{"formula": "monoclinic Ba2Co2Pt", "sg": "C2/m", "xc": "ML-r2SCAN+rVV10", "K/μ": 2.50}
{"formula": "tetragonal Ca2Ni3Rh3Si4ZnZr12", "sg": "P-4m2", "xc": "ML-r2SCAN", "K/μ": 2.48}